ZrTeSe₂ (space group No. 62) | ML-r2SCAN and r2SCAN+rVV10 | static dielectric constant: 17.8
HgLi₂SiSeS₃ (space group No. 8) | ML-r2SCAN | static dielectric constant: 10.7
Sc6RhO12 (space group R-3) | ML-r2SCAN, with HSE06's ε∞ | static dielectric constant: 30.4
MnZnGe₂O₆ (space group No. 146) | ML-r2SCAN+U and HSE06 | static dielectric constant: 12.8
HfBa₂S₄ (space group No. 139) | ML-r2SCAN and r2SCAN+rVV10 | static dielectric constant: 29.5
Ti₂CrMg₂O₈ (space group No. 14) | ML-r2SCAN and HSE06 | static dielectric constant: 27.4
ScCe₂Rb₃S₆ (space group No. 12) | ML-r2SCAN | static dielectric constant: 12.3
MgAl2SiN4 (space group I-42m) | ML-r2SCAN | static dielectric constant: 8.1
KSbP2Se6 (space group P21) | ML-r2SCAN and r2SCAN+rVV10 | static dielectric constant: 13.4
SrSiB4S9 (space group P-1) | ML-r2SCAN and r2SCAN+rVV10 | static dielectric constant: 8.9
Mn₃Se₂S₄ (space group No. 14) | ML-r2SCAN | static dielectric constant: 19.3
ZrTiNbVN6 (space group P21/c) | ML-r2SCAN | static dielectric constant: 127
CdSiTeO₆ (space group No. 61) | ML-r2SCAN | static dielectric constant: 9.9
FeLa₂SbO₇ (space group No. 74) | ML-r2SCAN+U and HSE06 | static dielectric constant: 23.0
Bi₂HfI₂O₈ (space group No. 147) | ML-r2SCAN | static dielectric constant: 24.9
ZrTiCd₂O₆ (space group No. 14) | ML-r2SCAN | static dielectric constant: 89